crystal; space group; case; functional; remark; result
In3Sc2GaO9; P21/c; -; ML-r²SCAN; -; formation energy -2.52 eV/atom
amorphous Al45Si30Y25 oxide; -; -; ML-r²SCAN; a learned potential made the glass; estimated gap with tail states 4.49 eV
SrGa2As2O7; Pnma; -; ML-r²SCAN; -; estimated band gap 4.29 eV
Ti3O(0001)/BaSnO3(100); -; -; ML-r²SCAN+rVV10 with HSE06 band edges; this method failed a lab check; electron barrier -0.83 eV
SiV4O12; C2; neutral vacant vanadium site, V-rich limit; ML-r²SCAN; -; formation energy 11.06 eV
Tl(0001) bonded to 4H-type SiC(11−20); -; -; ML-r²SCAN+rVV10 with HSE06 band edges; -; electron barrier 1.54 eV
BeCu contact on AlGaSb2(001); -; -; ML-r²SCAN; -; interface energy 1.19 J/m²
ZnSe/In0.75Ga0.25As0.125P0.875 grown on GaSb(110); -; -; ML-HSE06+SOC; this method failed a lab check; electron barrier from the first layer into the second -0.22 eV
crystalline Y on amorphous ZrO2; -; -; ML-r²SCAN; a learned potential made the glass; unrelaxed work of separation 5.00 J/m²
ZrVN; P4/nmm; (001) slab; ML-PBEsol; -; surface energy 1.74 J/m2
K6Ac3Pu2ScSe12; P2/c; -; ML-r²SCAN+rVV10; -; shear modulus 20.4 GPa
Cr2MnSnN; P4/mmm; -; ML-r²SCAN; -; shear modulus 67 GPa
Ca3Al2O6; C2/m; Al migration by the interstitial mechanism, charge: 1, path: the easiest; ML-r²SCAN on a learned potential's paths; -; migration barrier 1.13 eV
TiGe2(111)/SnO2(100), coincidence cell 3; -; -; ML-r²SCAN+rVV10 with HSE06 band edges; this method failed a lab check; electron barrier -0.36 eV
Mg0.57Al0.43O0.96N0.17 glass; -; -; ML-r²SCAN+rVV10; a learned potential made the glass; density 2.97 g/cm³
H13C11N11; P-1; (10-2) slab, from the bulk band edges; ML-r²SCAN+rVV10; -; ionization potential 6.02 eV
GaAsSb (81.25% Sb)/InAsSb (12.5% Sb) grown on InP(001); -; -; ML-HSE06+SOC; this method failed a lab check; hole barrier from the first layer into the second 0.35 eV
TlErS2(0001) grown on HfS2(0001); -; -; ML-r²SCAN+rVV10 with HSE06 band edges; 4f levels left out; valence offset (film less substrate) 1.81 eV
GaCuO2; P-1; -; ML-r²SCAN; -; electronic permittivity 5.25
SrCeCu3SiSe6; P2_1/m; -; ML-r²SCAN and r²SCAN+rVV10; -; static dielectric constant 14.7
moskvinite KNa2YSi6O15; -; Au dopant on an Y site; ML-HSE06; further charges may be stable; transition level above valence band (+1/0) 0.84 eV
HfW2 contact on F-terminated diamond(001); -; -; ML-r²SCAN with HSE06 band edges; this method failed a lab check; electron barrier 0.73 eV
EuSi2 contact on Si(110), with interfacial Sb; -; -; ML-r²SCAN with HSE06 band edges; this method failed a lab check; electron barrier 0.42 eV
Ta3N5 (tritantalum pentanitride); Cmcm; Zn interstitial; an ML model of the study of a defect (r²SCAN, against HSE06's band edges); further charges may be stable; defect's formation energy in mid-gap, under the growth that favours it -0.11 eV
S68Ge24Te8 glass; -; -; ML-r²SCAN with HSE06's shift; "a learned potential made the glass; this method failed a lab check"; estimated Tauc gap 1.98 eV
Si59Se27Ge14 glass; -; -; ML-r²SCAN+rVV10; a learned potential made the glass; Young's modulus 66 GPa
Bi; R-3m; dilute Ni solute; ML-r²SCAN+rVV10; -; heat of solution from its element 1.80 eV
C56H23Si16O5 glass (mass density 2.197 g cm⁻³); -; -; ML-r²SCAN+rVV10; a learned potential made the glass; formation energy 0.04 eV/atom
Ba3SeO6; R3; -; ML-r²SCAN; -; estimated band gap 3.15 eV
Li2Mg2Hf3N6; R-3m; -; ML-DD-r²SCANH with spin-orbit coupling; -; estimated band gap 2.54 eV
CaO (burnt lime); P4/nmm; La dopant on a Ca site, Δμ at the growth limit of lowest defect ΔHf; ML-r²SCAN+rVV10 with HSE06 band edges; further charges may be stable; formation energy with Fermi level in mid gap -1.08 eV
Rb2Zn12Sn7; P-3; -; ML-r²SCAN; -; shear modulus 18.5 GPa